Crystal; Space group; Functional; Remark; net magnetization [Bohr magnetons per atom]
Pr4Mg5Ge6; Cmc2_1, No. 36; ML-r2SCAN; 4f moments left out; 0.000
Mg2IrO4; C2/m; ML-r2SCAN; -; 0.001
Ba2Cu2PuO6; C2/m, No. 12; ML-r2SCAN; -; 0.004
Ni5CGe2; I4/mmm, No. 139; ML-r2SCAN; -; 0.000